Estimates, from a fitted model

Each compound, then its ML-estimated band gap [eV]
Ga3SiAg3La0.2Se7.8, 2.12
Co2HgO4, 1.57
K5B19O31 (C2/c), 6.57
KGa2Ge2PO10, 5.18
NdTaBrO2, 0.98
Tc2O6.7Te0.3, 2.19
Cs2In2Se5, 2.19
CsAuW2O8, 2.51
GaN0.02Sb0.98, 0.57
Na0.25Ag0.75Cl, 3.45
Rb0.4K1.6TiSi6O15, 4.14
Co2Cu3O6, 1.23
SrCdSiSe4, 2.91
Si0.9Ge0.1B3, 2.05
Na2Te3As, 1.15
Ca3W2O9, 3.90
Sr2.5Ba2.5Nb4O15, 3.77
H8SeN2, 4.44
Pr3.4Eu0.6Se3O4, 1.29
MoS7TeZn2, 2.03
GaBiSe3, 1.26
ZrGe2N4, 2.89
Cs0.9Na0.1Cd4Ga5S12, 3.05
As2Al, 1.08
Bi2W0.2S0.8Br2O11, 3.76
SnAs2S6, 2.08
SmTb3S6, 2.22
ZnGa2AgBiSe6, 1.55
Tb0.1VBi0.9O4, 2.64
Gd4GaAsS9, 2.42
Tl2Mg3Se4, 2.18
NaIr(CrO4)2, 1.08